Estimates from a network trained on simulations for real and hypothetical materials.

With ML-r²SCAN, we obtain for Ba3Ru3RhAu6 [R3m] a free-carrier plasma frequency of 2.53 eV.

With ML-r²SCAN, we obtain for CaLaIr4Ge2 [R3m] a free-carrier plasma frequency of 3.66 eV.

With ML-r²SCAN, we obtain for hexagonal Bi2MoTi6 [P-62m] a free-carrier plasma frequency of 1.56 eV.

With ML-r²SCAN, we obtain for AlNi7Rh15 [Cmcm] a free-carrier plasma frequency of 3.67 eV.

With ML-r²SCAN, we obtain for trigonal W3Na2O9 [P-3m1] a free-carrier plasma frequency of 4.28 eV.

Calculations on hexagonal Pd8Nb4Cu [P63/mmc] with ML-r²SCAN yield a free-carrier plasma frequency of 3.32 eV.

With ML-r²SCAN, we obtain for orthorhombic InZn2 [Cmcm] a free-carrier plasma frequency of 8.86 eV.

Calculations on monoclinic Hg2Pd6Hf [C2/m] with ML-r²SCAN yield a free-carrier plasma frequency of 4.07 eV.